Surrogate-model predictions

According to estimated HSE06, a nearest-neighbor Li_Hf–Li_Hf pair in orthorhombic HfO2 [Pca21] has a pair binding energy for Li_Hf (q = -3) + Li_Hf (q = -1) → (Li_Hf–Li_Hf) (q = -4) (> 0 is attractive) of 0.51 eV.
At the estimated HSE06 level, Ga on C's site next to Mg on Si's site in 4H-SiC [P63mc] shows a pair binding energy for Ga_C (q = 0) + Mg_Si (q = -1) → (Ga_C–Mg_Si) (q = -1) (> 0 is attractive) of 1.44 eV.